Within ML-r2SCAN meta-GGA, Ba<sub>2</sub>NpS<sub>6</sub>U (100) in P2<sub>1</sub>/c, monoclinic (from the bulk band edges) is found to have an IP of 4.65 eV.
The (101) surface of Ga2Te5 in I4/m (from the bulk band edges) was studied in ML-r²SCAN+rVV10, where its IP equals 5.43 eV.
Vacancy-mediated Te self-diffusion in Ba<sub>5</sub>SrTe<sub>6</sub> in C2/m, monoclinic (ion charge: -2, path: the easiest) was studied in ML-r²SCAN on a learned potential's paths, where its diffusion barrier equals 1.72 eV.
Zn2YNi2FeO7 in Ima2 was studied in ML-HSE06 hybrid DFT, where its estimated E<sub>g</sub> equals 2.73 eV.
Within ML-r2SCAN meta-GGA, Au<sub>9</sub>Ba<sub>9</sub>In<sub>8</sub>Li<sub>16</sub> (11-20) in R3m, rhombohedral is found to have a surface energy σ of 0.56 J m⁻².
CrP<sub>2</sub>RbSe<sub>7</sub> in C2, monoclinic was studied in ML-r²SCAN+rVV10, where its hole effective mass equals 2.92 mₑ.
Within ML-HSE06 hybrid DFT, BeGe<sub>2</sub>I<sub>6</sub> in Fdd2, orthorhombic is found to have an estimated E<sub>g</sub> of 3.00 eV.
A Ca substitutional on Pr in Br<sub>3</sub>Pr in P6<sub>3</sub>/m, hexagonal was studied in ML-r²SCAN+rVV10 with HSE06 band edges (remark: further charges may be stable; 4f levels left out), where its (0/−1) acceptor level above the valence band equals 0.97 eV.
Within ML-r2SCAN meta-GGA, a neutral F vacancy in AcF<sub>25</sub>Mn<sub>3</sub>OTi<sub>3</sub> in C2/m, monoclinic (F-rich) is found to have an energy of formation of 2.43 eV.
Within ML-r²SCAN+rVV10, amorphous Sn52Si22Ga20Al6 oxide (remark: a learned potential made the glass) is found to have a formation energy of -2.10 eV atom⁻¹.
Within ML-r²SCAN+rVV10, monolayer GaTe on an Ag(100) electrode is found to have a W<sub>ad</sub> (unrelaxed) of 0.63 J m⁻².
Within ML-HSE06+SOC, Zn0.25Mg0.75Se0.75Te0.25/In0.1875Al0.8125Sb on GaSb(001) (remark: this method failed a lab check) is found to have a band offset VBM(Zn<sub>0.25</sub>Mg<sub>0.75</sub>Se<sub>0.75</sub>Te<sub>0.25</sub>) − VBM(In<sub>0.1875</sub>Al<sub>0.8125</sub>Sb) of -1.55 eV.